Estimates, from a fitted model

For each compound: ML-estimated formation enthalpy [eV/atom]; ML-estimated melting temperature [kelvin]; ML-estimated Debye temperature θ_D [K]
Hf0.4Y0.6Pt: -1.12 2200 231
O2SeY2: -3.57 2300 415
Cr6SbAs2: -0.15 1400 333
NbAl1.5Cu0.5: -0.46 1800 530
Fe2.992Ge2O2: -0.83 1200 346
Rh5V4: -0.34 1700 392
dinickel germanide: -0.31 1300 339
Fe2InMn: 0.02 1400 306